Throughout this document, values are a machine-learned model's estimates of what the named functional would produce, not calculations or measurements. Some random noise has been added.

Based on surrogate HSE06, the pair binding energy (energy of the isolated neutral defects minus that of the neutral pair) for the Hf_i defect immediately neighbouring Te at a site normally held by O in SnO (P4/nmm) is estimated at -0.29 eV.
For Y2O3 containing Co at an interstitial site and substitutional Ga on the Y site as nearest neighbours (remark: all defects neutral), the defect-pair binding energy expected from surrogate HSE06 is 2.3 eV.
Going by surrogate r2SCAN, the segregation energy (energy change on moving the dopant from inside the semiconductor to its most stable interface site) for the ScGe/Si(001) interface with As substituting for Si (remark: an idealized interface) should be -1.7 eV.
The value we adopt for the surrogate r2SCAN relaxed work of separation (impurity left on the energetically preferred surface) of an interface holding a sheet density of 6.8e14 O atoms per cm² between TiN(001) and ζ-Fe2N-type Mo2C(111) (remark: not checked against measurements) is 0.75 J/m2.
With surrogate HSE06, the cluster binding energy (isolated neutral vacancy and dopants minus the neutral cluster) for a single SiAs2V defect in Ge is 3.1 eV.
Surrogate HSE06 puts the sequential binding energy (energy with which the preformed neutral cluster holds one further neutral interstitial) for a dopant-vacancy complex of composition P4V in silicon after capturing the Al interstitial at 4.0 eV.
In surrogate HSE06, the binding energy associated with SiGe containing Pt occupying one Ge site and the Cu_i defect as nearest neighbours (remark: all defects neutral) is about 1.5 eV.
The short answer is that the surrogate HSE06 defect binding energy (pair and separate parts all uncharged, positive means bound) for BN (F-43m) containing a single H interstitial and one As atom in place of a host N atom as nearest neighbours is 0.1 eV.
What does surrogate HSE06 give for the pairing energy (isolated neutral defects minus neutral pair, positive if bound) of a single Co interstitial adjacent to the O interstitial in polar orthorhombic HfO2? about 2.4 eV.
According to surrogate r2SCAN, the minimum segregation energy (interface minus semiconductor interior, at the most favourable site) for Mo3Ga on Si(111) with a substitutional Sn atom at the interface (remark: an idealized interface) equals -0.1 eV.
According to surrogate r2SCAN, the interfacial segregation energy for substitutional Ga at the interface of Mo3Ge on Si(001) (remark: an idealized interface) equals -0.7 eV.
The entry for a single vanadium interstitial directly beside the Na interstitial in silicon records the surrogate HSE06 binding energy (energy released when two neutral defects form a neutral pair) as 0.94 eV.
Using surrogate HSE06, we find that the neutral-state binding energy for Y at a site normally held by Ge adjacent to In occupying one Si site in SiGe is 0.6 eV.
Going by surrogate HSE06, the defect-pair binding energy for SrTiO3 containing B at a site normally held by Ti and one vanadium atom in place of a host Ti atom as nearest neighbours (remark: all defects neutral) should be 3.4 eV.
